{"formula": "C2H8N8O6", "sg": "P-1", "case": "(100) surface", "xc": "ML-PBEsol", "ionization potential [eV]": 6.6}
{"formula": "InAsN", "sg": "Pnma", "case": "(001) surface", "xc": "ML-r2SCAN+rVV10", "ionization potential [eV]": 4.8}
{"formula": "Sc2YBaRbTe6", "sg": "Fdd2", "case": "(010) surface", "xc": "ML-r2SCAN+rVV10", "ionization potential [eV]": 4.6}
{"formula": "BiO(NO3)", "sg": "Ibca", "case": "(111) surface", "xc": "ML-r²SCAN", "ionization potential [eV]": 7.4}